Approximate values from a learned model (not first-principles results)

ML-DFT-HSE06 run on orthorhombic NiSbAsO4 (space group Pmc21) finished: estimated band gap = 3.6 eV
ML-DFT-HSE06 run on orthorhombic Cs2RbTeF (space group Imma) finished: estimated band gap = 2.9 eV
ML-DFT-HSE06 run on orthorhombic Ba2NiZrS5 (space group Cmc21) finished: estimated band gap = 1.2 eV
ML-DFT-HSE06 run on orthorhombic Sm6Mn3Te2O16 (space group Pmn21) (remark: 4f levels left out) finished: estimated band gap = 2.4 eV
ML-DFT-HSE06 run on trigonal Cs2LiBiCl6 (space group P-3m1) finished: estimated band gap = 4.5 eV
ML-DFT-HSE06 run on triclinic ErSbO4 (space group P-1) (remark: 4f levels left out) finished: estimated band gap = 4.3 eV
ML-DFT-HSE06 run on trigonal LaBiSbI3 (space group P3) finished: estimated band gap = 0.9 eV
ML-DFT-HSE06 run on NaPb2MoF8 (space group P2/m) finished: estimated band gap = 3.6 eV